Estimates from a network trained on simulations for known or invented materials:

Crystal  Space group  Case  Theory  Energy cost of swapping two nearby atoms [eV]
hexagonal W₃MoS₈  No. 187  paired Mo-on-W and W-on-Mo antisites, charge: 0  ML-r2SCAN+rVV10  -0.09
monoclinic C₅H₅BBrNO₂  No. 14  paired C-on-Br and Br-on-C antisites, charge: 0  ML-r²SCAN  3.25
orthorhombic Gd₃ScO₆  No. 36  paired Sc-on-Gd and Gd-on-Sc antisites, charge: 0  ML-r²SCAN  0.61
FeNpO4  I41md  Np and Fe on each other's sites, charge: 0  ML-r²SCAN  1.12